At the ML-r2SCAN shifted to the HSE06 gap level, trigonal BaRuWO6 (P312, #149) shows an estimated optical absorption onset relative to E_g of 0.08 eV.

According to ML-r2SCAN, tetragonal Ru4PdAl5 (P4/mmm, #123) has a first (lowest) plasmon energy of 21 eV.

According to ML-r2SCAN, tetragonal Ba2Sr4O5 (I4/mmm, #139) has a crystal density of 5.1 g/cm³.

At the ML-r2SCAN level, trigonal Cd5SeS4 (P3m1, #156) shows a vibrational free energy at 50 K of 29 meV atom⁻¹.

At the ML-HSE06 level, triclinic C10H7Br2SrO (P-1, #2) shows an estimated lowest direct bandgap of 2.6 eV.

According to ML-r2SCAN, rhombohedral InF3 (indium(III) fluoride) (R-3c, #167) has a net magnetization of 0.00 μ_B/atom.

According to ML-r2SCAN, Sn5Pt2Au2 (Cmce) has an α_s (opaque sample) of 30 %.

According to ML-r2SCAN, trigonal KBa2Ni2Bi3 (P-3m1, #164) has a Young modulus of 37 GPa.

According to ML-r2SCAN+rVV10 shifted to the HSE06 gap, monoclinic K2TiBr4Cl2 (C2/m, #12) has a limiting efficiency of a 0.5-micrometre-thick solar cell based on the direct absorption spectrum of 7 %.

According to ML-r2SCAN+rVV10, MgHgBi4TeSe6S (P1) has a phonon cutoff frequency of 302 cm^-1.

According to ML-r2SCAN, tetragonal CaYRh2 (P4/mmm, #123) has a root-mean-square Fermi velocity of 7.8 ×10⁵ m/s.

According to ML-r2SCAN shifted to the HSE06 gap, Bi2AsIrO7 (P3121) has a refractive index along the c axis at 589 nm of 2.6.